Neural-network predictions for materials that may not exist (not first-principles results)

ML-r2SCAN+rVV10 with HSE06 band edges run on RuAl(110) bonded to Ti-ended PbTiO3(100) finished: n-type SBH = 0.73 eV